Estimates, from a fitted model

# ML-estimated band gap [eV]; ML-estimated compression modulus [GPa]; ML-estimated total thermal conductivity [W/(m K)]; ML-estimated melting temperature [K]; ML-estimated volume per atom [Å^3]
As4SSe3: 1.76 15 0.98 589 26
Bi7Nb2O21: 2.30 78 1.80 1259 14.0
Al0.3Ga0.7P: 2.35 90 29.7 1747 20
Ba0.962Al0.098Ge0.9024Si0.0376O2.989: 4.87 77 2.06 1687 16.5
Ag2BaS4Si: 2.40 50 0.54 1276 23
Ni0.96Fe0.04O: 3.69 190 18.4 2057 9.1
NiO0.91F0.09: 3.81 190 14.4 2043 9.4
Ba3GeSb2Se8: 1.11 33 0.477 1179 30